Neural-network predictions for materials that may not exist

We ran ML-r²SCAN on Y3IrAu2In3 [P-62m] and found that its color coordinate L* is 75. When Sr2MgIr4Ag3 [P-4m2] is calculated with ML-r²SCAN, the color coordinate L* is 79. We ran ML-r²SCAN on RhPtB [F-43m] and found that its color coordinate L* is 82. We ran ML-r²SCAN on Sc6AgTe4Pd5Se2 [P1] and found that its color coordinate L* is 70. When Sr2Mg4In3Ga [P-4m2] is calculated with ML-r²SCAN, the color coordinate L* is 76. We ran ML-r²SCAN on Ni3Bi [P63/mmc] and found that its color coordinate L* is 79. When Sc2SrGa2 [P-3m1] is calculated with ML-r²SCAN, the color coordinate L* is 75. When Ca8AlIn2 [C2/m] is calculated with ML-r²SCAN, the color coordinate L* is 80. When Ir2NiSn [P63/mmc] is calculated with ML-r²SCAN, the color coordinate L* is 81. We ran ML-r²SCAN on Hf2MgNb4Co2Pt2 [Cmmm] and found that its color coordinate L* is 80. When Mg2IrZn [R3m] is calculated with ML-r²SCAN+rVV10, the color coordinate L* is 80. We ran ML-r²SCAN on LuHg2 [P6/mmm] and found that its color coordinate L* is 79.